{"compound": "KRbNd₂P₈O₂₄", "space_group": "Pc", "method": "ML-r2SCAN meta-GGA", "piezoelectric coefficient d_33 maximized over crystal orientation [pC/N]": 4.8}
{"compound": "Al₂RuVO₆", "space_group": "C2", "method": "ML-r2SCAN+U and HSE06", "piezoelectric coefficient d_33 maximized over crystal orientation [pC/N]": 1.6}
{"compound": "LiNH₂", "space_group": "I4̄", "method": "ML-r2SCAN meta-GGA", "piezoelectric coefficient d_33 maximized over crystal orientation [pC/N]": 2.8}
{"compound": "GaNbO4", "space_group": "Pnc2", "method": "ML-r2SCAN meta-GGA", "piezoelectric coefficient d_33 maximized over crystal orientation [pC/N]": 11.2}
{"compound": "TmGaTe3", "space_group": "R3m", "method": "ML-r2SCAN+rVV10 and r2SCAN", "piezoelectric coefficient d_33 maximized over crystal orientation [pC/N]": 6.6}
{"compound": "In₂SSe", "space_group": "P6̄m2", "method": "ML-r2SCAN+rVV10 and r2SCAN", "piezoelectric coefficient d_33 maximized over crystal orientation [pC/N]": 0.5}
{"compound": "Na3Li3ZnGeAs4", "space_group": "P21", "method": "ML-r2SCAN meta-GGA", "piezoelectric coefficient d_33 maximized over crystal orientation [pC/N]": 6.9}
{"compound": "MgCaSn₂O₆", "space_group": "Pmn2₁", "method": "ML-r2SCAN meta-GGA", "piezoelectric coefficient d_33 maximized over crystal orientation [pC/N]": 2.1}
{"compound": "Sb₃PIr₄S₄", "space_group": "R3c", "method": "ML-r2SCAN meta-GGA", "piezoelectric coefficient d_33 maximized over crystal orientation [pC/N]": 0.6}
{"compound": "PbBi8Si7O28", "space_group": "Cm", "method": "ML-r2SCAN meta-GGA", "piezoelectric coefficient d_33 maximized over crystal orientation [pC/N]": 15.5}
{"compound": "Cs₃NaZrSn₅Ru", "space_group": "P1", "method": "ML-r2SCAN meta-GGA", "piezoelectric coefficient d_33 maximized over crystal orientation [pC/N]": 6.5}
{"compound": "SrSnTeO₆", "space_group": "P312", "method": "ML-r2SCAN meta-GGA", "piezoelectric coefficient d_33 maximized over crystal orientation [pC/N]": 1.5}
{"compound": "La4V4O11", "space_group": "Pm", "method": "ML-r2SCAN+U and HSE06", "piezoelectric coefficient d_33 maximized over crystal orientation [pC/N]": 3.8}
{"compound": "Li₂MgSiS₄", "space_group": "Pmn2₁", "method": "ML-r2SCAN meta-GGA", "piezoelectric coefficient d_33 maximized over crystal orientation [pC/N]": 7.3}
{"compound": "YCuPS₄", "space_group": "I4̄", "method": "ML-r2SCAN+rVV10 and r2SCAN", "piezoelectric coefficient d_33 maximized over crystal orientation [pC/N]": 14.7}
{"compound": "MnFeOS", "space_group": "P6₃mc", "method": "ML-r2SCAN and HSE06", "piezoelectric coefficient d_33 maximized over crystal orientation [pC/N]": 8.7}
{"compound": "AgAl₅S₈", "space_group": "P4̄2m", "method": "ML-r2SCAN+rVV10 and r2SCAN", "piezoelectric coefficient d_33 maximized over crystal orientation [pC/N]": 2.7}
{"compound": "Cu2BeSnS4", "space_group": "I-42m", "method": "ML-r2SCAN meta-GGA", "piezoelectric coefficient d_33 maximized over crystal orientation [pC/N]": 1.4}
{"compound": "CdSi2Ag4HgO8", "space_group": "C2", "method": "ML-r2SCAN meta-GGA", "piezoelectric coefficient d_33 maximized over crystal orientation [pC/N]": 14.5}
{"compound": "ScCoSO₆", "space_group": "P312", "method": "ML-r2SCAN+U", "piezoelectric coefficient d_33 maximized over crystal orientation [pC/N]": 1.5}
{"compound": "InGa₂N₃", "space_group": "Cmc2₁", "method": "ML-r2SCAN meta-GGA", "piezoelectric coefficient d_33 maximized over crystal orientation [pC/N]": 4.5}
{"compound": "KLiN₂H₄S₂O₆", "space_group": "P2₁", "method": "ML-r2SCAN meta-GGA", "piezoelectric coefficient d_33 maximized over crystal orientation [pC/N]": 5.3}
{"compound": "SrCaSi₂O₆", "space_group": "Pmn2₁", "method": "ML-r2SCAN meta-GGA", "piezoelectric coefficient d_33 maximized over crystal orientation [pC/N]": 2.5}
{"compound": "SiRhTaO₆", "space_group": "P4₂nm", "method": "ML-r2SCAN+U and HSE06", "piezoelectric coefficient d_33 maximized over crystal orientation [pC/N]": 2.6}
{"compound": "Cu2NiO3", "space_group": "P212121", "method": "ML-r2SCAN meta-GGA", "piezoelectric coefficient d_33 maximized over crystal orientation [pC/N]": 0.5}
{"compound": "ZnCd₂TeO₂", "space_group": "Cmc2₁", "method": "ML-r2SCAN+rVV10 and r2SCAN", "piezoelectric coefficient d_33 maximized over crystal orientation [pC/N]": 14.3}
{"compound": "Ca2MnRh3O8", "space_group": "Cm", "method": "ML-PBEsol+U", "piezoelectric coefficient d_33 maximized over crystal orientation [pC/N]": 20.4}
{"compound": "MnMgTi₂O₆", "space_group": "P1", "method": "ML-PBEsol+U", "piezoelectric coefficient d_33 maximized over crystal orientation [pC/N]": 2.9}
{"compound": "In2TeSe", "space_group": "P-6m2", "method": "ML-r2SCAN+rVV10 and r2SCAN", "piezoelectric coefficient d_33 maximized over crystal orientation [pC/N]": 0.3}
{"compound": "Mg₃BeTe₄", "space_group": "I4̄2m", "method": "ML-r2SCAN+rVV10 and r2SCAN", "piezoelectric coefficient d_33 maximized over crystal orientation [pC/N]": 2.2}
{"compound": "Zn₈SSe₇", "space_group": "F4̄3m", "method": "ML-r2SCAN meta-GGA", "piezoelectric coefficient d_33 maximized over crystal orientation [pC/N]": 0.2}
{"compound": "MgNb₄O₁₀", "space_group": "P1", "method": "ML-r2SCAN meta-GGA", "piezoelectric coefficient d_33 maximized over crystal orientation [pC/N]": 6.3}